Estimates from a network trained on simulations for possibly hypothetical materials

ML-r2SCAN+rVV10 run on rhombohedral PdCoO2(01-15)/cubic BaS(100) junction (remark: this method failed a lab check) finished: ideal work of separation = 1.35 J m-2
ML-r2SCAN+rVV10 run on rhombohedral YOF(0001)/hexagonal LaZn5(10-10) junction, coincidence cell 3 (remark: this method failed a lab check) finished: ideal work of separation = 0.73 J m-2
ML-r2SCAN+rVV10 run on orthorhombic SrRuO3(010)/trigonal La2O2S(01-11) junction (remark: this method failed a lab check) finished: ideal work of separation = 1.93 J m-2
ML-r2SCAN+rVV10 run on cubic OsSi(110)/orthorhombic ThSe2(100) junction (remark: this method failed a lab check) finished: ideal work of separation = 1.38 J m-2
ML-r2SCAN+rVV10 run on cubic GaP(110)/orthorhombic Te2SO7(010) junction (remark: this method failed a lab check) finished: ideal work of separation = 0.22 J m-2
ML-r2SCAN+rVV10 run on cubic LiH(100)/orthorhombic BaZnF4(110) junction (remark: this method failed a lab check) finished: ideal work of separation = 0.81 J m-2
ML-r2SCAN+rVV10 run on rhombohedral BaTiF6(01-12)/orthorhombic TiB(101) junction (remark: this method failed a lab check) finished: ideal work of separation = 1.58 J m-2
ML-r2SCAN+rVV10 run on hexagonal Yb3Si5(10-10)/hexagonal Ru(10-10) junction (remark: this method failed a lab check) finished: ideal work of separation = 4.29 J m-2
ML-r2SCAN+rVV10 run on cubic CaS(100)/tetragonal AgInSe2(101) junction (remark: this method failed a lab check) finished: ideal work of separation = 0.40 J m-2
ML-r2SCAN+rVV10 run on cubic SrN2O6(110)/cubic Si(110) junction, coincidence cell 4 (remark: this method failed a lab check) finished: ideal work of separation = 0.93 J m-2
ML-r2SCAN+rVV10 run on Pm-3m Ti3AlN(110) on R-3c Ga2O3(0001) (remark: this method failed a lab check) finished: ideal work of separation = 3.58 J m-2
ML-r2SCAN+rVV10 run on trigonal AgScSe2(10-10)/rhombohedral Bi(0001) junction (remark: this method failed a lab check) finished: ideal work of separation = 0.40 J m-2